None of the values below was calculated or measured; each is a machine-learned estimate of what the named method would yield. Some random noise has been added.

What does surrogate HSE06 give for the defect binding energy (pair and separate parts all uncharged, positive means bound) of substitutional S on the Ge site immediately neighbouring the F-on-Ge substitution in SiGe, ordered as zinc blende (the real alloy is random)? 1.7 eV.
The surrogate HSE06 data give the association energy (energy released on pairing, with all species neutral) for a single Br atom replacing Si in the first coordination shell of substitutional Mg on the Si site in SiGe as 1.6 eV.
The pairing energy (isolated neutral defects minus neutral pair, positive if bound) obtained with surrogate HSE06 for silicon with an extra O atom between lattice sites sitting right next to interstitial vanadium is about 0.6 eV.
The incremental interstitial binding energy obtained with surrogate HSE06 for the C interstitial attached to the vacancy-dopant cluster Sb4V in silicon (remark: all defects neutral) is 0.8 eV.
For reference, the surrogate HSE06 total neutral-cluster binding energy for the dopant-decorated vacancy NGa3V in silicon is 6.15 eV.
For the vacancy-dopant cluster SAl3V in silicon (remark: all defects neutral), the overall binding energy at the surrogate HSE06 level of theory is 6.0 eV.
Note on a vacancy whose nearest neighbours include two B in Ge (Fd-3m) with an extra N atom between lattice sites attached: trap binding energy (last interstitial only, all species neutral, positive if trapped) with surrogate HSE06 is 3.4 eV.
This section concerns one Zn atom in an interstitial position bound to the Se4V cluster in Si (Fd-3m), whose interstitial trapping energy (energy before capture minus energy after, neutral charge states throughout) in surrogate HSE06 is about 0.64 eV.
Note on the As2S2V cluster in Ge (Fd-3m) (remark: all defects neutral): cumulative binding energy with surrogate HSE06 is about 7.4 eV.
Within surrogate HSE06, the neutral binding energy (referenced to the two isolated neutral defects, positive if pairing is favoured) for the first-neighbour pair formed by one Nb atom in an interstitial position and F occupying one Si site in silicon comes to 2.98 eV.
Evaluating the cluster binding energy (isolated neutral vacancy and dopants minus the neutral cluster) for the dopant-decorated vacancy AsTe3V in Si (Fd-3m) with surrogate HSE06 gives 10.2 eV.
The surrogate HSE06 result for the interstitial detachment energy (cost of moving the added interstitial far from the cluster, all species neutral) of an interstitial Nb atom bound to the In2V complex in Ge (Fd-3m) is about 2.0 eV.
For reference, the surrogate HSE06 stepwise interstitial binding energy for an interstitial Li atom bound to a complex of one vacancy and one S on adjoining lattice sites in silicon (remark: all defects neutral) is 1.97 eV.
The surrogate HSE06 prediction for the sequential binding energy (energy with which the preformed neutral cluster holds one further neutral interstitial) of a vacant site bordered by two Be in substitutional positions in silicon with an extra Ti atom between lattice sites attached is 2.2 eV.
